Surrogate-model predictions

Crystal	System	Method	Neutral-state association energy [eV]
polar orthorhombic HfO2	one Ta atom in place of a host Hf atom as a nearest neighbour of interstitial Cu	estimated HSE06	0.91